# Values estimated by a neural network (not calculations)

ML-r2SCAN run on CaHgPo2 (R-3m) finished: plasma frequency ω_p = 2.67 eV
ML-r2SCAN run on Zr12ScInAg2 (Immm) finished: plasma frequency ω_p = 2.66 eV
ML-r2SCAN run on CsCo2Al9 (P6/mmm) finished: r2SCAN plasma frequency = 3.08 eV
ML-r2SCAN run on Ba3Ru2P4 (P21) finished: plasma frequency ω_p = 1.42 eV
ML-r2SCAN run on Y2CoS (Cmcm) finished: r2SCAN plasma frequency = 2.32 eV
ML-r2SCAN run on Mg4Pd5Sn4 (R3m) finished: plasma frequency ω_p = 5.99 eV
ML-r2SCAN run on SrLaMg3Al2In2Ag24 (P21/m) finished: plasma frequency ω_p = 4.22 eV
ML-r2SCAN run on Hf2Pd2Pt (I4/mmm) finished: plasma frequency ω_p = 4.66 eV
ML-r2SCAN, from the Fermi surface run on CsSr3Ti2Ta2O12 (P4/mmm) finished: average plasma frequency = 2.21 eV
ML-r2SCAN run on Mg2Rh5 (C2/c) finished: plasma frequency ω_p = 2.98 eV
ML-r2SCAN run on B2Pd3Pt2 (P-1) finished: r2SCAN plasma frequency = 4.85 eV
ML-r2SCAN run on Ca2B4C (Immm) finished: plasma frequency ω_p = 3.56 eV
ML-r2SCAN run on Ti6NiPt5 (P4/nmm) finished: plasma frequency ω_p = 4.30 eV
ML-r2SCAN run on Y3Cu2Ga (Cmcm) finished: plasma frequency ω_p = 2.58 eV
ML-r2SCAN+rVV10 run on La3Y4BPI9 (P-4m2) finished: plasma frequency ω_p = 1.77 eV
ML-r2SCAN run on Mg4Pd2Sn3 (C2/m) finished: plasma frequency ω_p = 4.96 eV
ML-r2SCAN+rVV10 run on Y5As4Se (I4/m) finished: plasma frequency ω_p = 3.55 eV
ML-r2SCAN run on La5ZnSi2 (I4/mcm) finished: plasma frequency ω_p = 1.84 eV
ML-r2SCAN run on Ta4Ga3CuRh4 (Cmcm) finished: plasma frequency ω_p = 2.88 eV
ML-r2SCAN run on LaNiIn2 (Cmcm) finished: plasma frequency ω_p = 3.30 eV
ML-r2SCAN run on SrAlP2 (R-3m) finished: plasma frequency ω_p = 3.55 eV
ML-r2SCAN+rVV10 run on Ti5Pd5Pt2 (C2/m) finished: plasma frequency ω_p = 2.50 eV
ML-r2SCAN run on CaTi2Rh2 (I4/mmm) finished: plasma frequency ω_p = 3.14 eV
ML-r2SCAN run on NiPd4Al (Cmmm) finished: plasma frequency ω_p = 4.83 eV
ML-r2SCAN run on V2Hf8Mg (C2/m) finished: plasma frequency ω_p = 1.85 eV
ML-r2SCAN run on Mo2MnAl2B2 (Cmmm) finished: plasma frequency ω_p = 2.94 eV
ML-r2SCAN run on HfZr6V2N3 (R-3m) finished: plasma frequency ω_p = 2.21 eV
ML-r2SCAN run on SrCu2BS4 (I-42m) finished: plasma frequency ω_p = 2.05 eV
ML-r2SCAN run on Ca2Fe3Si2 (C2/m) finished: plasma frequency ω_p = 2.17 eV
ML-r2SCAN, from the Fermi surface run on Mn5Si3Ge2Pd6Rh4 (I4/mmm) finished: average plasma frequency = 3.75 eV
ML-r2SCAN run on Y3Be4Fe2Sn6Au6 (P21/m) finished: plasma frequency ω_p = 2.39 eV
ML-r2SCAN run on Sc3InNiSe (P21/m) finished: plasma frequency ω_p = 2.39 eV